{"formula": "Rb2HgB9S9", "sg": "P-1", "xc": "ML-r²SCAN with spin–orbit coupling", "r2SCAN-calculated gap including spin-orbit effects [eV]": 2.66}
{"formula": "Rb2ZnIn3", "sg": "Cm", "xc": "ML-r²SCAN", "real part of the dielectric constant at a wavelength of 633 nm": 3.0}
{"formula": "Ba3SrGe4Pd3Pt9", "sg": "P3m1", "xc": "ML-r²SCAN", "Fermi velocity vF (rms) [×10⁵ m/s]": 4.80}
{"formula": "Na2Mn3Br6F2", "sg": "R-3m", "xc": "ML-r²SCAN+U+rVV10 shifted to the HSE06 gap", "predicted absorption onset relative to the band gap [eV]": 0.679}